Approximate values from a learned model for materials that may not exist (not calculations).

Calculations on MnBe6C2N2 in R-3m with ML-r2SCAN meta-GGA yield a bulk modulus of 199 GPa.

With ML-r2SCAN+rVV10, we obtain for CH3CsN2O in #19 a bulk modulus of 22 GPa.